Estimated by a model fitted to DFT

- fluorite CaF2, nearest-neighbor pair of a Na_Ca substitution and a N_F substitution: surrogate HSE06 binding energy associated with N_F(-1) + Na_Ca(-1) → N_F–Na_Ca(-2) -0.48 eV
- ZnS, vacancy-mediated Mo_Zn (V_Zn partner) with charge -1, zinc-blende: estimated HSE06 migration barrier 1.73 eV